According to ML-r2SCAN+U, CuCaCoO3 (C2) has a magnetisation of 0.003 T.

According to ML-DFT-r2SCAN, Ce2MnGa14Ni2Se2 (P2/m) has a magnetisation of 0.008 T.